MgFeInO4 (space group P4122), interstitial Mg / an ML model of the study of a defect (r2SCAN, against HSE06's band edges, with one trapped carrier's self-interaction removed) (remark: further charges may be stable) / ΔH_f of the defect at E_F = E_VBM + E_g/2 in its most favorable growth limit: 1.2 eV